Estimates, from a fitted model

Columns: ML-estimated energy gap [eV]; ML-estimated formation energy [eV/at.]; ML-estimated thermal conductivity k [W/(m K)]; ML-estimated isotropic shear modulus [GPa]
germanium antimonide = 0.63 -0.02 17.5 23.7
ordered S0.5Se0.5Mg (#225) = 4.7 -1.6 4.58 45.9
In2Se2.64Te0.36 (#169) = 1.6 -0.61 0.85 12.6
Fe3NaS3 = 0.73 -0.69 2.10 19.6
KHoO2 = 6.0 -3.1 5.3 56
KAl0.2Te1.8O6 = 1.9 -1.5 2.97 44.2
Ga2Te3OsSe2 = 0.69 -0.40 2.51 22.6
CaCs0.01Tc0.99O3 = 1.3 -2.5 4.66 87